Estimates, from a fitted model

For each compound: ML-estimated bulk modulus [GPa]; ML-estimated hardness [gigapascals]; ML-estimated Debye temperature [K]; ML-estimated polycrystalline shear modulus [GPa]
S$_2$Pt$_{12}$As$_7$ = 170 3.53 192 34.8
Nb$_{8.7}$Fe$_{4.3}$ = 200 8.5 394 76
Ho$_2$NiO$_4$ = 160 7.7 377 75
Mn$_{2.94}$Si$_{0.3}$C$_{0.7}$ = 160 10.2 491 92
VHO$_2$ = 130 9.5 592 68
V$_{0.6}$Rh$_{0.4}$Fe$_{1.05}$Sb = 120 5.1 274 46.7
Bi$_5$CsS$_8$ = 32 1.13 183 17.9
Cu$_2$SiO$_4$ = 100 7.4 479 54
Re$_3$Al = 300 10.6 332 126
AgZrN$_4$ = 100 6.2 362 49.1
Al$_3$Pr$_2$Mo$_4$C$_3$ = 150 7.3 406 87
HoB2Rh2C = 210 9.6 352 62
SrLiBr$_3$ = 26 0.410 192 12.5
Cr$_2$Zr$_3$H$_9$I$_9$ = 19 1.80 164 12.1
FeBr$_3$O$_9$ = 33 2.57 266 17.7
Ir$_4$CeSb$_{12}$ = 110 5.7 255 57
Ga$_4$Pr = 75 3.42 294 37.6
CsScAg3F7 = 50 1.84 218 16.1
Ba2DyCu3O7 = 110 6.3 388 63
EuPd$_{2.92}$Pt$_{0.08}$B$_{0.48}$ = 130 3.78 221 42.5
Au$_{0.6}$Cu$_{3.4}$N = 130 3.10 270 43.8
Er$_2$SiSn$_2$O$_9$ = 170 10.5 470 76
CoMnV$_4$S$_{11}$Ge = 68 4.74 353 37.3
GdFeO3-type TiTbO$_3$ = 170 11.6 471 74
I41md PrPAu = 100 3.71 261 44.4
MnCaO$_2$ = 130 5.0 548 67
Fe$_2$SrDy$_2$O$_7$ = 160 7.9 448 75
YS2 = 80 3.88 349 42.2
GaK10N3O15S2 = 29 1.26 275 12.3
Ta5As3 = 190 6.8 303 84
SnZrO$_4$ = 200 10.1 551 90
AsNb2 = 180 8.3 376 87